According to an ML model of a dielectric-dependent hybrid + spin-orbit coupling, the junction between Sr₀.₅Pb₀.₅Sn₀.₅Ti₀.₅O₃ and LaAl₀.₇₅Y₀.₂₅O₃, pseudomorphic on K₀.₅Ag₀.₅NbO₃(001) (remark: this method failed a lab check) has a valence band step from the second layer to the first layer of 0.69 eV.
At the ML-r2SCAN+rVV10 level, Rb₂NaTaSe₄ (Fddd) shows an effective mass of a hole (m*h) of 1.93 m0.
At the ML-r2SCAN level, Be₂GaGe₂N₅ (P1) shows a predicted electronic band gap of 3.63 eV.
According to ML-HSE06, the (110) surface of ZnYCrS₄ (Imma) (from the bulk band edges) has an IP of 6.15 eV.
According to ML-r2SCAN, Ce₈Gd₄Se₉N₆ (C2) has a heat of formation of -2.09 eV atom⁻¹.
At the ML-HSE06 + spin-orbit coupling level, the junction between In₀.₁₂₅Ga₀.₈₇₅As₀.₁₈₇₅Sb₀.₈₁₂₅ and In₀.₂₅Al₀.₇₅Sb, pseudomorphic on GaSb(001) (remark: this method failed a lab check) shows a conduction band step from the first layer to the second layer of 0.72 eV.
According to ML-r2SCAN and r2SCAN+rVV10, KPbPS₄ (Pnma) has a total (electronic + ionic) dielectric constant of 17.1.
At the ML-r2SCAN+rVV10 with HSE06 band edges level, barium oxide (100) covered by GeAsSe(001) shows a valence band step from the substrate to the film of -1.02 eV.